Estimates, from a fitted model

# ML-estimated heat of formation [eV/atom]; ML-estimated volume per atom [Å³]; ML-estimated Debye temperature Θ_D [K]
La$_2$C$_3$N$_6$: -0.85, 14.40, 364
ZnGe3Br8: -0.74, 31.0, 137
SrLa$_3$B$_9$WO$_{22}$: -2.98, 11.55, 468
Sn$_7$Cd$_6$S$_{20}$: -0.62, 22.3, 237
AuRbI$_4$: -0.63, 41.0, 97.8
PO$_4$: -1.34, 15.04, 274
RuBaF$_6$: -2.86, 14.41, 276
Li3GdAs2: -1.08, 18.06, 353
Li3Y2As3: -1.21, 19.65, 363
gold(III) sulfide: 0.00, 21.8, 165
MgCuO2: -1.92, 9.64, 574
SN$_2$: 0.67, 16.83, 209
K6MgMo4N2O13: -2.02, 17.57, 286
dysprosium oxyfluoride: -4.22, 13.18, 403
Re$_{17}$Si$_4$: -0.14, 14.13, 330
Rh$_2$Se$_3$: -0.46, 17.83, 302